AlGd3O6 (010) (space group Cmc2_1) / ML-DFT (r2SCAN) / mean in-plane tensile surface stress: 0.33 N/m
Co2FeGe2 (201) (space group Pnma) / ML-DFT (r2SCAN) / mean in-plane tensile surface stress: 1.54 N/m
CoSi3P3 (space group Cm), (001) surface / ML-DFT (r2SCAN) / mean in-plane tensile surface stress: 1.51 N/m
Al6Ba7O18Ta (3-2-12) (space group R-3) / ML-DFT (r2SCAN) / mean in-plane tensile surface stress: 0.32 N/m
B10IrLa2 (101) (space group I4/mmm) / ML-DFT (r2SCAN) / mean in-plane tensile surface stress: 1.48 N/m
Be4HfTa (100) (space group F-43m) / ML-DFT (r2SCAN) / mean in-plane tensile surface stress: 1.85 N/m
CaPtGa2 (space group Cmcm), (001) surface / ML-DFT (r2SCAN) / mean in-plane tensile surface stress: 0.58 N/m
SnTe (311) (space group Fm-3m) / ML-r2SCAN+rVV10 / mean in-plane tensile surface stress: -0.01 N/m
In15O48Pb2Y15 (1-10) (space group P1) / ML-DFT (r2SCAN) / mean in-plane tensile surface stress: 1.48 N/m
Ru6Si5 (001) (space group P2_1/m) / ML-DFT (r2SCAN) / mean in-plane tensile surface stress: 1.82 N/m
AlBa2O6Sb (10-1) (space group P2_1/c) / ML-DFT (r2SCAN) / mean in-plane tensile surface stress: 0.94 N/m
Hg2PoSe (100) (space group Pmmn) / ML-r2SCAN+rVV10 / mean in-plane tensile surface stress: 0.43 N/m